Cd(0001) on Sc2Si2O7(110) (thortveitite structure) by ML-r²SCAN+rVV10 with HSE06 band edges => Schottky barrier height for electrons 1.62 eV
ordered Zn0.75Hg0.25Rh(10-10) surface (R-3m, no. 166) by ML-r²SCAN => workfunction 4.58 eV
C4H5N5O2 (P2_1/c, no. 14) by ML-HSE06 => estimated VBM–CBM gap 4.52 eV
KErO2 (Cc) by ML-r²SCAN => total (electronic + ionic) dielectric constant 13.4
CaZn3Ga2 (C2/m), (40-3) surface by ML-r²SCAN => workfunction 3.97 eV
KNi2TiO3(AsO4) (R-3, no. 148) by ML-r²SCAN+U+rVV10 => effective mass of a hole (m*h) 9.6 m_0
MgFe2AsO4 (C2/c, no. 15) by ML-r²SCAN+U => bare plasma frequency ωpl 2.99 eV
LaFeGa3(100) surface (Pm-3m, no. 221) by ML-RPBE => DFT-RPBE adsorption energy E_ads of Cl -1.94 eV
OsNi2 (P-3, no. 147) by ML-r²SCAN => compression modulus 283 GPa
LiAuCl4(111) surface (C2/c, no. 15) by ML-r²SCAN => ionization potential 7.76 eV
a-(In2O3)0.527(GeO2)0.473 by ML-r²SCAN (remark: a learned potential made the glass) => static dielectric constant 13.8
In0.3125Al0.1875Ga0.5Sb/GaAs0.25Sb0.75 on InP(001) by ML-HSE06 + spin-orbit coupling (remark: this method failed a lab check) => Ev(In0.3125Al0.1875Ga0.5Sb) - Ev(GaAs0.25Sb0.75) 0.25 eV
amorphous Ta57Sr43 oxide by ML-r²SCAN+rVV10 (remark: a learned potential made the glass) => E-modulus 69 GPa
K2TiO3 (Cmcm, no. 63), F_{O}, growth conditions most conducive to defect formation by ML-r²SCAN with HSE06 band edges (remark: further charges may be stable) => defect formation energy E^f for a mid-gap Fermi level -0.54 eV
C10H7N3O (P-4, no. 81) by ML-r²SCAN => effective mass of a hole (m*h) 7.6 m_0
Sr2Cr7Hf2In3C3O2 (Pmm2, no. 25) by ML-r²SCAN => rigidity modulus 65 GPa